Crystal; Space group; Method; ΔH_f [eV atom⁻¹]
Y3N3Ag2Au; P-62m; ML-r²SCAN; -1.06
La14Zn10Hg3Bi2; P63/mmc, no. 194; ML-r²SCAN; -0.51
BaLaGa12; Cmcm, no. 63; ML-r²SCAN; -0.32
Nb7Cr; P4/n, no. 85; ML-r²SCAN; 0.06
HfSbS4; C2/m, no. 12; ML-r2SCAN+rVV10; -0.99
SrCu2TeOs3; Pmmn; ML-r²SCAN; -0.05
Mo14IrSn; Cmmm, no. 65; ML-r²SCAN; 0.03
BaCa2Zn3; P4/mmm, no. 123; ML-r²SCAN; -0.19